Calculated results with some random noise added

We ran approximate HSE06 on a nearest-neighbor pair of a Mg_Ti substitution and substitutional Al on the Ti sublattice in anatase (TiO2) (remark: the host may rearrange around Al_Ti–Mg_Ti(+1); a lower state of Al_Ti–Mg_Ti(+1) may be missing; the host may rearrange around Al_Ti(+1); the host may rearrange around Mg_Ti(+2)) and found that its binding energy (Fermi level at the host's own trapped hole's level) is 1.76 eV. We ran approximate HSE06 on the first-neighbour pair formed by the As-on-Si substitution and a single Mg atom replacing Si in α-quartz SiO2 and found that its fixed-charge binding energy for As_Si(+1) + Mg_Si(-1) → As_Si–Mg_Si(0) is 1.55 eV. When Ga on Zn's site next to interstitial H in wurtzite ZnO (P63mc) is calculated with approximate HSE06, the binding energy with the Fermi level at the valence band's top is -0.31 eV. We ran approximate HSE06 on the nearest-neighbour configuration of an empty O lattice site and an extra H atom between lattice sites in monoclinic HfO2 (P21/c) (remark: the atom fills the vacancy) and found that its energy lowering upon pairing, v_O(0) + H_i(+1) → v_O–H_i(+1) is 2.86 eV. When a complex of Ca on the Al sublattice and the S-on-N substitution at nearest-neighbour separation in wurtzite AlN (P63mc) is calculated with approximate HSE06, the equilibrium binding energy at the conduction band's bottom is -0.3 eV. We ran approximate HSE06 on a vacant O site next to a V_O vacancy in theta-Al2O3 and found that its complex binding energy, v_O(0) + v_O(0) → v_O–v_O(0) is 0.18 eV. When K on Sn's site next to Y on Sn's site in tetragonal SnO is calculated with approximate HSE06, the binding energy (attraction positive) for K_Sn(-1) + Y_Sn(+1) → K_Sn–Y_Sn(0) is -0.06 eV. We ran approximate HSE06 on the O_N-H_i pair in orthorhombic Si2N2O (remark: the host may rearrange around O_N–H_i(-2)) and found that its pair binding energy at total charge -2 is 0.23 eV.